A machine-learned model estimated all of the following values to approximate the stated functional; they are not calculations or measurements. Some random noise has been added.

For reference, the estimated HSE06 neutral complex binding energy for a complex of Y occupying one Si site and Cl occupying one C site at nearest-neighbour separation in 4H-SiC is 3.60 eV.
Our estimated HSE06 estimate of the binding energy (cost of moving the two defects far apart, all species neutral) for Zn at an interstitial site paired with H substituting for O at nearest-neighbour distance in orthorhombic Si2N2O is 2.3 eV.
At the estimated HSE06 level, the binding energy (energy released when two neutral defects form a neutral pair) for one H atom in place of a host N atom and substitutional Bi on the N site on neighbouring sites in wurtzite GaN is 0.8 eV.
The estimated HSE06 number for the defect-pair binding energy (all species neutral, positive for attraction) of interstitial Au and a vacant Sc site in adjacent positions in the Sc2O3 (Ia-3) lattice is about 6.0 eV.
For a single O vacancy adjacent to the Pd-on-Hf substitution in monoclinic HfO2, the complex binding energy (sum of the two neutral formation energies minus that of the neutral pair) at the estimated HSE06 level of theory is 5.2 eV.
Our estimated HSE06 estimate of the pair binding energy (energy of the isolated neutral defects minus that of the neutral pair) for substitutional As on the Sb site and Ge occupying one Ga site side by side in GaSb (F-43m) is 0.2 eV.
